Output of a DFT surrogate for possibly hypothetical materials.

Within ML-r²SCAN+rVV10, monoclinic Be<sub>13</sub>Cu<sub>2</sub>S<sub>14</sub> (Pm) (temperature: 300) is found to have an isotopically pure average lattice thermal conductivity at 300 K (r2SCAN, BTE) of 7.7 W/mK.

trigonal CoGe<sub>4</sub>Na<sub>2</sub>RhSe<sub>12</sub> (P-31m) (temperature: 300) was studied in ML-DFT (r2SCAN), where its isotopically pure average lattice thermal conductivity at 300 K (r2SCAN, BTE) equals 1.88 W/mK.

Within ML-DFT (r2SCAN), orthorhombic As<sub>3</sub>Ca<sub>3</sub>Sc (Pnma) (for T = 300 K) is found to have an isotopically pure lattice thermal conductivity of 2.12 W/mK.

rhombohedral LiS<sub>4</sub>ScZn<sub>2</sub> (R3m) was studied in ML-r²SCAN+rVV10, where its isotopically pure average lattice thermal conductivity at 300 K (r2SCAN, BTE) equals 8.6 W/mK.